{"formula": "Mg5Be7As8", "sg": "P21/m", "xc": "ML-HSE06 hybrid DFT", "predicted band gap [eV]": 1.2}
{"formula": "tetragonal YCs9O20", "sg": "P42/nmc", "xc": "ML-HSE06 hybrid DFT", "predicted band gap [eV]": 1.6}
{"formula": "monoclinic Tl2HgI2Br6", "sg": "P21/c", "xc": "ML-HSE06 hybrid DFT", "predicted band gap [eV]": 2.3}
{"formula": "monoclinic NiBaP2O7", "sg": "P21/c", "xc": "ML-HSE06 hybrid DFT", "predicted band gap [eV]": 5.6}